Within an ML model of a dielectric-dependent hybrid+SOC, the β-(AlₓIn₁₋ₓ)₂O₃ (x = 0.75)/β-Al₀.₅In₀.₂₅Ga₁.₂₅O₃ heterojunction, coherently strained to (010)-oriented β-Ga₂O₃ (remark: this method failed a lab check) is found to have a band offset CBM(β-Al₀.₅In₀.₂₅Ga₁.₂₅O₃) − CBM(β-Al₁.₅In₀.₅O₃) of -0.58 eV. Within ML-r2SCAN meta-GGA, Ca₃V₁₂Ga₄Ge₆ [No. 129] is found to have an estimated band-gap energy of 0.00 eV. amorphous TiMgNH (atomic ratio Ti:Mg:N:H = 29:19:42:10) was studied in ML-r2SCAN meta-GGA (remark: a learned potential made the glass), where its energy of formation from the elements equals -1.30 eV/atom. Within ML-r2SCAN meta-GGA, Cs₆Sn₃P₄Ru₂O₁₈ [No. 4] (remark: without LO-TO splitting) is found to have a highest Γ-point phonon frequency of 1153 1/cm. Within ML-r2SCAN+rVV10 with HSE06 band edges, LiOH(001) on top of monoclinic Ga₂O₃(100) is found to have a band offset VBM(LiOH) − VBM(Ga₂O₃) of 0.17 eV. A (001)-oriented surface of YSc₃S₆ [No. 11] was studied in ML-r2SCAN+rVV10, where its ionization energy equals 6.01 eV. Within ML-HSE06+SOC, the InₓGa₁₋ₓAs (x = 0.4375)/Al₀.₀₆₂₅Ga₀.₉₃₇₅As₀.₆₈₇₅P₀.₃₁₂₅ heterojunction, coherently strained to (001)-oriented GaAs (remark: this method failed a lab check) is found to have a band offset VBM(In₀.₄₃₇₅Ga₀.₅₆₂₅As) − VBM(Al₀.₀₆₂₅Ga₀.₉₃₇₅As₀.₆₈₇₅P₀.₃₁₂₅) of 0.29 eV. Within ML-r2SCAN meta-GGA, ScZr₄As₅ [No. 71] is found to have a bulk modulus of 118 GPa.